Estimated by a model fitted to DFT

surrogate HSE06 predicts that the C_N-La_Al complex in wurtzite AlN (space group P63mc) has an energy lowering upon pairing, C_N(+3) + La_Al(+1) → C_N–La_Al(+4) of 1.99 eV.